Source of all values: a machine-learned model estimating the named method's output, not calculations or measurements. Some random noise has been added.

The short answer is that the ML-estimated HSE06 complex binding energy (energy cost of separating the pair) for neutral defects for O on As's site next to P on Ga's site in CuAu-I ordered InGaAs2 (P-4m2, an ordered alloy) is 1.6 eV.
In the ML-estimated r²SCAN description of cobalt(0001) on fluorite-type thorium dioxide (111) with N at 0.32 monolayer coverage trapped beneath the film (remark: not checked against measurements), the relaxed separation energy per unit area is about 0.78 J m⁻².
With the ML-estimated r²SCAN functional, the interface segregation energy for the HfRu/silicon(110) interface with Ti at an interstitial site (remark: an idealized interface) works out to about -2.33 eV.
Question: For one Cr atom in an interstitial position at the boundary between SiGe(110) and a film of scandium monogermanide (CrB type) (remark: an idealized interface), what is the segregation energy per dopant atom in ML-estimated r²SCAN? Answer: -1.2 eV.
Question: For X2 oxyorthosilicate-type yttrium orthosilicate ($\bar{1}$11) coated with gold(001), with H at 3/4 monolayer coverage at the boundary (remark: this method failed a lab check: a work of adhesion's change between two substrates), what is the relaxed interfacial work of separation in ML-estimated r²SCAN+rVV10? Answer: about 1.0 J m⁻².
With ML-estimated r²SCAN, the segregation energy (energy change on moving the dopant from inside the semiconductor to its most stable interface site) for the Se_Si substitutional defect located at the SiGe(110)/palladium boundary (remark: an idealized interface) is -1.6 eV.
Within the ML-estimated r²SCAN+rVV10 approximation, the relaxed work of separation for aluminum(111) on C40-type tantalum disilicide (11$\bar{2}$1) with an amount of N equivalent to 0.56 ML between them (remark: this method has passed no lab check, and failed one on pairs that react) takes the value about 1.60 J m⁻².
Modelling the Ni_{Ce}–Y_{Ce} complex in ceria (CeO2) with ML-estimated HSE06, one finds that the pair binding energy (> 0 is attractive) for neutral defects is about 0.6 eV.
The interface segregation energy (lowest-energy interface site minus semiconductor bulk site) that ML-estimated r²SCAN assigns to trichromium silicide (A15) on SiGe(100) with an interstitial Zr atom at the interface (remark: an idealized interface) is about -2.7 eV.
What does ML-estimated HSE06 give for the E_bind (positive means attraction) for neutral defects of the In(Si)–F(Ge) complex in zinc-blende Si0.5Ge0.5 (an ordered alloy)? 2.0 eV.
The E_bind (neutral defects, > 0 is attractive) obtained with ML-estimated HSE06 for the S_Si-Na_i associate in Si-I is 1.2 eV.
For Zn on a host lattice site at the buried interface of nickel germanide-covered SiGe(100) (remark: an idealized interface), the segregation energy per dopant atom at the ML-estimated r²SCAN level of theory is -0.7 eV.
What does ML-estimated HSE06 give for the interstitial detachment energy (cost of moving the added interstitial far from the cluster, all species neutral) of the Ti_i defect added to a single Zn4V defect in Si (elemental silicon)? 1.4 eV.
Question: For a Sb–Zn defect pair (Sb_N–Zn_i) in 2H-aluminum nitride, what is the binding energy of the complex (neutral defects, energy released on pairing) in ML-estimated HSE06? Answer: about 0.49 eV.
The dopant segregation energy (best interface site relative to the semiconductor interior, negative if the interface is preferred) that ML-estimated r²SCAN assigns to the cobalt disilicide/SiGe(110) interface with an interstitial Fe atom (remark: an idealized interface) is -3.05 eV.
Property: film-substrate work of separation (including relaxation, with the impurity remaining on the surface where it is more stable); system: magnesium(0001) on ζ-Fe2N-type dimolybdenum carbide (111) with 9.2e14 atoms/cm² of F where the two meet (remark: this method has passed no lab check, and failed one on pairs that react); ML-estimated r²SCAN+rVV10 value: 2.1 J m⁻².
In the case of the tantalum(110)/alumina(100) (β-gallia type) interface with N at an areal density of 6.1 nm^-2 (remark: this method failed a lab check: a work of adhesion's change between two substrates), the relaxed interfacial work of separation from ML-estimated r²SCAN+rVV10 is about 0.8 J m⁻².
